Properties predicted by machine learning for possibly hypothetical materials.

Compound	Symmetry	Method	Predicted band gap [eV]
SrSO4	Pnma	ML-DFT-r2SCAN	7.02
Ge1 Ir2 O5	Pm, monoclinic	ML-DFT-r2SCAN	0.00
B2 Cr1 Hf1 W1	Amm2, orthorhombic	ML-DFT-r2SCAN	0.00
Cd1 Ge1 Hf1 O5	C2/c, monoclinic	ML-DFT-r2SCAN	3.28